Predictions of a model fitted to DFT for known or invented materials (not first-principles results):

crystal & functional & remark & hole barrier height [eV] \\
\hline
CoSi$_2$/diamond(100) contact & ML-r2SCAN with HSE06 band edges & this method failed a lab check & 0.82 \\
YB$_{12}$/Si(111) contact, with Mg segregated at the interface & ML-r2SCAN with HSE06 band edges & this method failed a lab check & 0.70 \\
VSn$_2$/AlN(0001) contact & ML-r2SCAN with HSE06 band edges & this method failed a lab check & 3.58 \\
CrB/AlSb(001) contact & ML-r2SCAN with HSE06 band edges & this method failed a lab check & 0.54 \\
GdB$_2$/H-terminated diamond(100) contact & ML-r2SCAN with HSE06 band edges & this method failed a lab check; 4f levels left out & 1.00 \\
NbNi$_3$/AlAs(110) contact & ML-r2SCAN with HSE06 band edges & this method failed a lab check & 1.19 \\
Rh$_2$Si/β-Ga$_2$O$_3$($\bar{2}$01) contact & ML-r2SCAN with HSE06 band edges & this method failed a lab check & 3.85 \\
V$_3$Ge/CdTe(110) contact & ML-r2SCAN with HSE06 band edges & this method failed a lab check & 1.20 \\
TiRe/GaN(000$\bar{1}$) contact & ML-r2SCAN with HSE06 band edges & this method failed a lab check & 2.41 \\
ScRe$_2$/AlGaN$_2$(000$\bar{1}$) contact & ML-r2SCAN with HSE06 band edges & this method failed a lab check & 3.02 \\
Ni$_3$B/Ge(111) contact & ML-r2SCAN with HSE06 band edges & this method failed a lab check & 0.03 \\
ErPt3 on CdTe(001) & ML-r2SCAN with HSE06 band edges & this method failed a lab check; 4f levels left out & 0.86 \\
V$_3$Sn/GaSb(110) contact & ML-r2SCAN with HSE06 band edges & this method failed a lab check & 0.19 \\
VNi$_2$/BAs(001) contact & ML-r2SCAN with HSE06 band edges & this method failed a lab check & 0.46 \\
LaGe/InAlP$_2$(001) contact & ML-r2SCAN with HSE06 band edges & this method failed a lab check & 1.45 \\
Nb$_2$Se/CdS(0001) contact & ML-r2SCAN with HSE06 band edges & this method failed a lab check & 2.17 \\